# A fitted model's guesses for known or invented materials

We ran ML-r²SCAN+rVV10 on amorphous Pb42Zr31Al27 oxide (remark: a learned potential made the glass) and found that its gravimetric density is 6.28 g/cc.

When amorphous Al72Ti28 oxide is calculated with ML-r²SCAN+rVV10 (remark: a learned potential made the glass), the gravimetric density is 3.43 g/cc.

We ran ML-r²SCAN+rVV10 on amorphous Al63P19Bi18 oxide (remark: a learned potential made the glass) and found that its gravimetric density is 4.23 g/cc.

When amorphous P61Co23Ge16 oxide is calculated with ML-r²SCAN+rVV10 (remark: a learned potential made the glass), the gravimetric density is 3.14 g/cc.

We ran ML-r²SCAN+rVV10 on non-crystalline Ti$_{0.61}$Hf$_{0.25}$Ta$_{0.09}$Sr$_{0.05}$O$_{1.99}$ (remark: a learned potential made the glass) and found that its gravimetric density is 5.84 g/cc.

We ran ML-r²SCAN+rVV10 on non-crystalline Si$_{0.5}$B$_{0.28}$Ga$_{0.22}$O$_{1.75}$ (remark: a learned potential made the glass) and found that its gravimetric density is 2.58 g/cc.

When non-crystalline Te$_{0.51}$S$_{0.32}$Ge$_{0.17}$ is calculated with ML-r²SCAN+rVV10 (remark: a learned potential made the glass), the gravimetric density is 4.51 g/cc.

When non-crystalline Si$_{0.72}$Ba$_{0.2}$B$_{0.08}$O$_{1.76}$ is calculated with ML-r²SCAN+rVV10 (remark: a learned potential made the glass), the gravimetric density is 3.04 g/cc.

When non-crystalline phosphorus bismuth oxynitride (P$_{0.52}$Bi$_{0.48}$O$_{1.469}$N$_{0.367}$) is calculated with ML-r²SCAN+rVV10 (remark: a learned potential made the glass), the gravimetric density is 5.85 g/cc.

We ran ML-r²SCAN+rVV10 on non-crystalline Ga$_{0.71}$Zn$_{0.29}$O$_{1.35}$ (remark: a learned potential made the glass) and found that its gravimetric density is 5.25 g/cc.

When non-crystalline silicon magnesium oxynitride (Si$_{0.85}$Mg$_{0.15}$O$_{0.307}$N$_{1.029}$) is calculated with ML-r²SCAN+rVV10 (remark: a learned potential made the glass), the gravimetric density is 2.94 g/cc.

We ran ML-r²SCAN+rVV10 on amorphous Al60Hf40 oxynitride with 93% N (remark: a learned potential made the glass) and found that its gravimetric density is 6.51 g/cc.